compound	functional	remark	electron Schottky barrier [eV]
Al(110) on top of cubic SrZrO3(110)	ML-r2SCAN+rVV10 with HSE06 band edges	this method failed a lab check	0.74
TbZn(100) on top of monoclinic ZrO2(11-1)	ML-r2SCAN+rVV10 with HSE06 band edges	this method failed a lab check; 4f levels left out	0.66
HoRh(110) on top of cubic ZrO2(111)	ML-r2SCAN+rVV10 with HSE06 band edges	this method failed a lab check; 4f levels left out	0.91
P-3m1 SiTe2(0001) on I-42d AgGaTe2(101)	ML-r2SCAN+rVV10 with HSE06 band edges	this method failed a lab check	0.80